Estimates, from a fitted model

Columns: ML-estimated bandgap [electron-volts]; ML-estimated Debye temperature θ_D [K]; ML-estimated room-temperature thermal conductivity [W/m·K]; ML-estimated bulk modulus [GPa]; ML-estimated melting point [K]
SnTeS$_{4}$ is 1.61 213 1.36 28 800
ZnGa$_{2}$SnSe$_{6}$ is 2.06 224 1.51 37 1100
NaNbS3 is 1.38 261 1.37 42 1100
SrTm$_{2}$Sn$_{2}$O$_{6}$ is 2.66 302 1.65 76 1600
Zr$_{2}$Se$_{4}$V is 0.22 278 2.06 74 1700
S4SbTb is 1.82 248 1.44 50 1200
Sb$_{0.1}$Bi$_{0.9}$SeI is 1.33 127 0.60 22 800
Na2N4O11 is 3.96 278 1.79 20 480